Crystal	Symmetry	Theory	Static dielectric constant κ
HgZn$_2$Be$_3$Se$_6$	P1, triclinic	ML-HSEsol	9.7
TeMoO6	P1	ML-r2SCAN+U	26.7
CuAg$_3$S$_2$	R$\bar{3}$m, rhombohedral	ML-r2SCAN and r2SCAN+rVV10	7.9
Ge$_3$Mn$_2$O$_7$	Cmc2$_1$, orthorhombic	ML-r2SCAN+U and PBEsol+U	12.5
K$_{21}$Sb$_5$Se$_4$O$_{31}$	R3, rhombohedral	ML-r2SCANh	8.0
Mo$_2$Sm$_2$O$_7$	I4$_1$/a, tetragonal	ML-r2SCAN+U, with HSE06's ε∞	26.1
Co$_2$BaP$_4$O$_{13}$	P4/n, tetragonal	ML-PBEsol+U	8.3
AgBiOTe	P4/nmm	ML-r2SCAN and HSE06	98
Sn$_2$N$_2$S	P$\bar{3}$m1, trigonal	ML-DFT-r2SCAN	16.5
Cs(H$_2$GeO$_3$)$_2$·H$_2$O	P$\bar{1}$, triclinic	ML-r2SCAN and r2SCAN+rVV10	5.73
Al3NbO6	P63/mmc	ML-DFT-r2SCAN	11.3
cadmium indium selenide	Fd$\bar{3}$m, cubic	ML-r2SCAN and r2SCAN+rVV10	14.1
magnesium fluorosilicate	Pn$\bar{3}$, cubic	ML-DFT-r2SCAN	4.48
SrBa$_2$O$_2$F$_2$	Pna2$_1$, orthorhombic	ML-DFT-r2SCAN	14.2
LuTaO4	C2/c	ML-PBE0	18.5
BaSbTe$_2$Cl	Cmcm, orthorhombic	ML-r2SCANh	33.5
AgNbO3	R3c	ML-DFT-r2SCAN	54.4
AlGaInGdO$_6$	P$\bar{1}$, triclinic	ML-DFT-HSE06	16.0
alpha-lithium orthoborate	-	ML-r2SCAN+rVV10 and HSE06	6.24
In$_2$BaTeSe$_2$	P2$_1$/c, monoclinic	ML-r2SCAN and r2SCAN+rVV10	13.2
In$_{10}$MgSe$_8$S$_8$	R$\bar{3}$m, rhombohedral	ML-DFT-r2SCAN	16.6
ordered Mg$_{0.75}$Cd$_{0.25}$Se	P$\bar{4}$3m, cubic	ML-r2SCAN and r2SCAN+rVV10	7.2
CaSrMgTeO6	F-43m	ML-DFT-HSE06	20.3
AsTeS$_2$	P1, triclinic	ML-r2SCAN and r2SCAN+rVV10	8.6
Gd$_3$Se$_4$O$_{12}$F	P6$_3$mc, hexagonal	ML-DFT-r2SCAN	8.6
W$_2$HoNaO$_8$	C2/c, monoclinic	ML-DFT-HSE06	13.1
NbTa$_4$Ti$_3$Gd$_4$Ca$_3$NaO$_{28}$	P2/m, monoclinic	ML-DFT-r2SCAN	83
Tc$_2$H$_2$Cl$_3$F$_9$	R$\bar{3}$, rhombohedral	ML-DFT-r2SCAN	5.12
Mn2CoF6	P42/mnm	ML-r2SCAN+U and HSE06	6.51
Ba$_3$SrC$_8$O$_{16}$	P1, triclinic	ML-r2SCAN and HSE06	6.30
Li2TiWN4	Pc	ML-DFT-r2SCAN	14.9
AgAlBaSeTe$_2$	Cmcm, orthorhombic	ML-r2SCAN and r2SCAN+rVV10	14.1